Crystal	Symmetry	Functional	ħω_p [eV]
AlW₃	P4/mmm	ML-DFT (r2SCAN)	5.1
Mg₂Ru₂Si₂Sn	C2/m	ML-DFT (r2SCAN)	3.7
CdScTe	R-3m	ML-r2SCAN+rVV10	2.4
Y₆Ga₃Si₃Hg₂	Pmmm	ML-DFT (r2SCAN)	2.6